Estimates for ideal, clean interfaces

Within ML-r2SCAN+rVV10, W2B(001) (I4/mcm) on BiOBr(001) (P4/nmm) (remark: this method failed a lab check: work of separation) is found to have a work of separation of 0.76 J/m².

Within ML-r2SCAN+rVV10, InP(110) (F-43m) on InAs(100) (F-43m) is found to have a work of separation of 1.04 J/m².